Estimates, from a fitted model

Datasheet — B0.85Tm0.15As
ML-estimated lowest direct gap ........ 2.70 eV
BeZnIn4As4Se2 (room temperature) — ML-estimated minimum direct gap: 1.49 electron-volts